Surrogate-model predictions

Task: estimate the ML-predicted HSE06 hybrid DFT result for Na on Hf's site next to interstitial H in monoclinic HfO2 (space group P21/c).
Answer: pair binding energy (positive means attraction) for neutral pair from neutral constituents 5.43 eV

Task: estimate the ML-predicted HSE06 hybrid DFT result for Br on O's site next to La on Al's site in α-Al2O3 (space group R-3c).
Answer: pair binding energy (positive means attraction) for (Br_O-La_Al)^- formed from Br_O^- + La_Al^0 0.91 eV

Task: estimate the estimated HSE06 hybrid DFT result for Zr on Ga's site next to interstitial N in wurtzite GaN (space group P63mc).
Answer: pair binding energy (positive means attraction) for neutral pair from neutral constituents 2.11 eV

Q: What does ML-HSE06 hybrid DFT give for Pd on Si's site next to interstitial Li in diamond cubic Si (space group Fd-3m) (remark: shallow levels aren't counted)?
A: The E_CBM - E(0/−) is 0.22 eV.

Task: estimate the ML-estimated HSE06 hybrid DFT result for a Fe_Ga-As_Ga pair in beta-Ga2O3 (space group C2/m).
Answer: pair binding energy (positive means attraction) for (As_Ga-Fe_Ga)^0 formed from As_Ga^0 + Fe_Ga^0 0.03 eV

Q: What does ML-estimated HSE06 hybrid DFT give for a Ga_P-C_P pair in zinc blende InP (space group F-43m)?
A: The pair binding energy (positive means attraction) for (C_P-Ga_P)^2- formed from C_P^- + Ga_P^- is -0.02 eV.

Task: estimate the ML-predicted HSE06 hybrid DFT result for a Sn_Si-Sn_Si pair in sinoite (Si2N2O).
Answer: pair binding energy (positive means attraction) for (Sn_Si-Sn_Si)^0 formed from Sn_Si^0 + Sn_Si^0 -0.1 eV

Q: What does ML-r2SCAN meta-GGA give for zirconium diffusing interstitially in zinc blende CdTe (space group F-43m) (doubly positive)?
A: The migration barrier is 1.17 eV.

Task: estimate the estimated HSE06 hybrid DFT result for Cl on N's site next to La on B's site in h-BN (space group P63/mmc).
Answer: pair binding energy (positive means attraction) for (Cl_N-La_B)^2- formed from Cl_N^- + La_B^- 2.09 eV

Task: estimate the surrogate HSE06 hybrid DFT result for a Ta_Y-Mg_Y pair in cubic Y2O3 (space group Ia-3).
Answer: pair binding energy (positive means attraction) for (Mg_Y-Ta_Y)^- formed from Mg_Y^- + Ta_Y^0 0.18 eV

Task: estimate the ML-predicted HSE06 hybrid DFT result for a H_i-Na_Si pair in 3C-SiC (space group F-43m).
Answer: pair binding energy (positive means attraction) for (Na_Si-H_i)^- formed from Na_Si^2- + H_i^+ 2.67 eV

Q: What does ML-predicted HSE06 hybrid DFT give for Sb on Si's site next to interstitial Na in alpha-quartz SiO2 (space group P3221) (remark: shallow levels aren't counted)?
A: The E(2+/+) - E_VBM is 3.35 eV.

Task: estimate the surrogate HSE06 hybrid DFT result for a v_Ga-N_Sb pair in zinc blende GaSb (remark: shallow levels aren't counted).
Answer: E(2−/3−) - E_VBM 0.39 eV

Q: What does estimated r2SCAN meta-GGA give for hafnium diffusing interstitially in diamond-cubic Ge (space group Fd-3m) (net charge 0)?
A: The migration barrier is 1.84 eV.

Q: What does ML-predicted HSE06 hybrid DFT give for a vacancy of N next to interstitial vanadium (V, which isn't a vacancy) in wurtzite AlN (space group P63mc) (remark: shallow levels aren't counted)?
A: The E(4+/3+) - E_VBM is 0.84 eV.

Task: estimate the estimated HSE06 hybrid DFT result for vacancy-assisted diffusion of substitutional strontium on germanium sites in rutile GeO2 (space group P42/mnm) (net charge -6).
Answer: migration barrier 2.59 eV

Q: What does estimated HSE06 hybrid DFT give for a Be_i-P_O pair in HfZrO4 (space group Pc) (chemically ordered alloy) (remark: shallow levels aren't counted)?
A: The E(5+/3+) - E_VBM is 2.11 eV.

Q: What does ML-estimated r2SCAN meta-GGA give for molybdenum diffusing interstitially in monoclinic ZrO2 (space group P21/c) (net charge 0)?
A: The migration barrier is 2.6 eV.

Task: estimate the ML-HSE06 hybrid DFT result for a Mn_i-Mn_Si pair in ZrSiO4 (space group I41/amd).
Answer: pair binding energy (positive means attraction) for neutral pair from neutral constituents 3.52 eV

Task: estimate the estimated HSE06 hybrid DFT result for a Cl_i-Ga_O pair in wurtzite ZnO.
Answer: pair binding energy (positive means attraction) for p-type limit, EF = Ev -0.73 eV

Task: estimate the ML-predicted HSE06 hybrid DFT result for an O_i-Ca_W pair in 2H-WS2 (space group P63/mmc).
Answer: pair binding energy (positive means attraction) for (Ca_W-O_i)^- formed from Ca_W^- + O_i^0 0.84 eV

Task: estimate the estimated HSE06 hybrid DFT result for a v_In-Be_In pair in bixbyite In2O3 (space group Ia-3).
Answer: pair binding energy (positive means attraction) for neutral pair from neutral constituents 1.2 eV

Task: estimate the ML-predicted HSE06 hybrid DFT result for Na on Ga's site next to a vacancy of Ga in zinc-blende GaP (space group F-43m).
Answer: pair binding energy (positive means attraction) for neutral pair from neutral constituents 1.71 eV

Q: What does ML-estimated r2SCAN meta-GGA give for chromium diffusing interstitially in fluorite-type CaF2 (space group Fm-3m) (triply positive)?
A: The migration barrier is 2.36 eV.

Task: estimate the estimated HSE06 hybrid DFT result for a F_i-Cu_i pair in rutile TiO2 (remark: shallow levels aren't counted).
Answer: E(2+/+) - E_VBM 0.68 eV

Task: estimate the surrogate HSE06 hybrid DFT result for Ga on Se's site next to N on Se's site in 2H-WSe2 (space group P63/mmc).
Answer: pair binding energy (positive means attraction) for neutral pair from neutral constituents 0.84 eV

Q: What does ML-predicted HSE06 hybrid DFT give for a C_i-Fe_C pair in diamond (C)?
A: The pair binding energy (positive means attraction) for (Fe_C-C_i)^0 formed from Fe_C^0 + C_i^0 is 3.78 eV.

Task: estimate the surrogate r2SCAN meta-GGA result for vacancy-assisted diffusion of substitutional germanium on zinc sites in zinc blende ZnTe (space group F-43m) (doubly negative).
Answer: migration barrier 1.57 eV

Q: What does surrogate HSE06 hybrid DFT give for In on Ga's site next to W on Ga's site in zinc-blende GaAs (space group F-43m) (remark: shallow levels aren't counted)?
A: The E_CBM - E(2+/+) is 0.96 eV.

Q: What does estimated HSE06 hybrid DFT give for a Cr_i-Ca_Si pair in β-Si3N4 (remark: shallow levels aren't counted)?
A: The E(+/0) - E_VBM is 1.25 eV.

Q: What does ML-predicted HSE06 hybrid DFT give for a W_B-Ga_B pair in cubic BAs?
A: The pair binding energy (positive means attraction) for p-type limit, EF = Ev is -0.04 eV.